{"compound": "NaHgPO4(100) surface", "space_group": "Cmcm, orthorhombic", "system": "from the bulk band edges", "method": "ML-HSE06 hybrid DFT", "ionization energy [eV]": 7.68}